ML estimates for known or invented materials (not calculations)

| Formula | Space group | Case | Method | Ionization potential [eV] |
|---|---|---|---|---|
| LiRbSiF₆ (0001) surface | P312 | from the bulk band edges | ML-r2SCAN meta-GGA | 7.29 |
| RhAl2AsTe2 | I-4m2 | (100) surface, from the bulk band edges | ML-HSE06 hybrid DFT | 5.10 |
| MnFr₂F₄ (116) surface | I4/mmm | from the bulk band edges | ML-r2SCAN+U | 4.10 |
| LaTlO₂ (101̄10) surface | R3̄m | from the bulk band edges | ML-HSE06 hybrid DFT | 4.49 |
| protactinium(IV) chloride (PaCl₄) | I4₁/amd | (001) facet, from the bulk band edges | ML-r2SCAN+rVV10 | 5.82 |
| NbHfBiO₆ (101̄2) surface | P3̄1c | from the bulk band edges | ML-r2SCAN meta-GGA | 6.26 |
| Sc₂Si₃O₉ (100) surface | P1̄ | from the bulk band edges | ML-HSE06 hybrid DFT | 8.77 |
| MoWS₄ (010) surface | Cmm2 | from the bulk band edges | ML-HSE06 hybrid DFT | 5.59 |
| double perovskite TaCrCa₂O₆ (101̄) surface | - | from the bulk band edges | ML-HSE06 hybrid DFT | 6.43 |
| AlSi₄C₄N (110) surface | Pmn2₁ | from the bulk band edges | ML-r2SCAN meta-GGA | 5.63 |
| Ac₃NS₃ (100) surface | Pnma | from the bulk band edges | ML-HSE06 hybrid DFT | 4.98 |
| La2ZrPoF12 | Pna21 | (112) surface, from the bulk band edges | ML-HSE06 hybrid DFT | 7.05 |
| Cu₂TeS₃ (010) surface | Cc | from the bulk band edges | ML-HSE06 hybrid DFT | 5.67 |
| In₂BiTe₄ (102) surface | P4/nnc | from the bulk band edges | ML-r2SCAN+rVV10 | 5.37 |
| Fr₄K₄SiPd₂S₈ (001) surface | P2₁ | from the bulk band edges | ML-r2SCAN meta-GGA | 2.75 |
| Si4H16I4In2O2Ge | P21/c | (100) surface, from the bulk band edges | ML-r2SCAN+rVV10 | 6.15 |
| ScInCl2O2 | P31m | (0001) surface, from the bulk band edges | ML-r2SCAN+U+rVV10 | 8.20 |
| AlCuTeS (121) surface | I2₁2₁2₁ | from the bulk band edges | ML-r2SCAN+rVV10 | 5.26 |
| Zr3N4 | R3m | (10-14) surface, from the bulk band edges | ML-r2SCAN meta-GGA | 4.03 |
| CaCd₂Se₃ (100) surface | Imm2 | from the bulk band edges | ML-HSE06 hybrid DFT | 6.31 |
| NbBeRbO₄ (101̄1) surface | P31c | from the bulk band edges | ML-HSE06 hybrid DFT | 7.25 |
| magnesium selenate (MgSeO₄) | P2/c | (010) facet, from the bulk band edges | ML-r2SCAN meta-GGA | 7.90 |
| InSc₃Te₆ (010) surface | Cmc2₁ | from the bulk band edges | ML-r2SCAN+rVV10 | 5.42 |
| Al₂CS (101̄7) surface | R3̄m | from the bulk band edges | ML-r2SCAN+rVV10 | 5.67 |